Neither calculated nor measured, every value below is a machine-learned model's estimate of what the named method would find. Some random noise has been added.

The ML-estimated HSE06 value of the defect-defect binding energy for Y at a site normally held by Sc next to the Pt_i defect in bixbyite Sc2O3 (remark: all defects neutral) is 1.24 eV.
Modelling Fe at an interstitial site and Si occupying one O site side by side in monoclinic HfO2 with ML-estimated HSE06, one finds that the binding energy (neutral pair relative to its separate neutral parts, positive if bound) is 3.2 eV.
The ML-estimated HSE06 data give the sequential binding energy (energy with which the preformed neutral cluster holds one further neutral interstitial) for the Na_i defect added to a vacancy decorated with two Ge on adjacent substitutional sites in silicon as 2.4 eV.
Result for an overlayer of Ag(111) on HfO2(001) (baddeleyite structure) with S at 5.7 atoms per nm² at the buried interface (remark: this method failed a lab check: a work of adhesion's change between two substrates), ML-estimated r2SCAN+rVV10 level, relaxed adhesion energy (work per area to split the interface, minimized over which surface keeps the impurity): 0.5 J/m².
System: Se substituting for Si at the boundary between Si(111) and a film of Ir (remark: an idealized interface); functional: ML-estimated r2SCAN; bulk-to-interface segregation energy: -1.28 eV.
For the Al3Sc(111)/WSi2(001) (molybdenum disilicide structure) interface after the addition of 7.3e14 Cl atoms per square centimetre (remark: this method has passed no lab check, and failed one on pairs that react), the work of separation (relaxed separated slabs minus the joined interface, per unit area, with the impurity on its preferred side) expected from ML-estimated r2SCAN+rVV10 is about 0.6 J/m2.
When the In (body-centred tetragonal)/Ge(111) interface with the Co_i defect (remark: an idealized interface) is treated with ML-estimated r2SCAN, the energy of segregation (dopant at the optimal interface site minus dopant in the semiconductor) is about -1.9 eV.
In the case of a single Ru interstitial bound to a complex of one vacancy and four Ga on adjoining lattice sites in Si (Fd-3m), the interstitial trapping energy (energy before capture minus energy after, neutral charge states throughout) from ML-estimated HSE06 is about 1.93 eV.
ML-estimated r2SCAN | one Au atom in an interstitial position where amorphous Zn0.7Zr0.3O1.3 meets Si(001) (remark: an idealized interface; a learned potential made the glass) | segregation energy (minimum dopant energy over interface sites minus its energy within the semiconductor) | -1.9 eV
This section concerns the first-neighbour pair formed by the Cu_i defect and a single H interstitial in rutile TiO2, whose pair binding strength (energy by which the neutral pair lies below its separate neutral constituents) in ML-estimated HSE06 is 0.7 eV.
Turning to the Ta_i defect bound to a cluster of four Sn substituted next to a vacancy in Si (Fd-3m) (remark: all defects neutral), the ML-estimated HSE06 incremental interstitial binding energy amounts to 1.60 eV.
